Estimates only: a machine-learned model predicted what each named method would give, and no value below is a calculation or measurement. Some random noise has been added.

Surrogate HSE06 puts the neutral-interstitial binding energy for a dopant-vacancy complex of composition Te4V in diamond cubic Si (Fd-3m) with a single Au interstitial attached at about 1.05 eV.
Here the binding energy (positive if they attract) (between neutral defects) for interstitial nitrogen next to oxygen-site chlorine in monoclinic ZrO2 (P21/c, No. 14) is given by surrogate HSE06 as 2.87 eV.
The short answer is that the surrogate HSE06 binding energy (positive if they attract) (between neutral defects) for Sc on Si's site next to Te on Si's site in diamond cubic Si (Fd-3m) is 2.64 eV.
The binding energy (positive if they attract) (between neutral defects) for a Hfᵢ-P_Ge pair in diamond-cubic Ge (Fd3̄m, cubic), according to surrogate HSE06, is about 1.2 eV.
Estimated bulk-to-interface transfer energy (dopant energy at the best interface site minus that in the semiconductor) for an extra Cu atom between lattice sites in the interfacial region of Mo₃Si/Ge(001) (remark: an idealized interface) (surrogate r2SCAN): -1.74 eV.
Turning to NiAl(110) on MoC(101̄0) with 0.50 ML of B where the two meet (remark: not checked against measurements), the surrogate r2SCAN interfacial work of separation amounts to 1.98 J m-2.
For the bulk-to-interface segregation energy for Ga occupying one Si site at the SrGe/Si(110) interface (remark: an idealized interface), the surrogate r2SCAN value is -0.7 eV.
